Within ML-HSE06+SOC, In<sub>0.25</sub>Al<sub>0.75</sub>As<sub>0.1875</sub>P<sub>0.8125</sub>/ZnMgS (25% Zn) on GaAs(001) (remark: this method failed a lab check) is found to have an electron barrier from the first layer into the second of 0.30 eV.
Cmcm TiSi2(021) on Ia-3 Ho2O3(110) was studied in ML-r2SCAN+rVV10 with HSE06 band edges (remark: this method failed a lab check; 4f levels left out), where its electron barrier equals 1.43 eV.
The (101) surface of LaLu2Sc4B2 in I4/m was studied in ML-DFT-r2SCAN, where its work function equals 2.95 eV.
amorphous boron zirconium silicon germanium oxide (Zr/(B+Zr+Si+Ge) = 0.23, Si/(B+Zr+Si+Ge) = 0.18, Ge/(B+Zr+Si+Ge) = 0.15) was studied in ML-r2SCAN+rVV10 (remark: a learned potential made the glass), where its formation energy equals -2.73 eV/atom.